Machine-learning estimates, not calculations

crystal & case & method & complex binding energy for Cu_{i}^{2+} + O_{i}^{+} ⇌ (Cu_{i}-O_{i})^{3+} (positive means attraction) [eV] \\
\hline
baddeleyite-type hafnium oxide & O_{i}–Cu_{i} complex & ML-hybrid DFT (HSE06) & -0.01 \\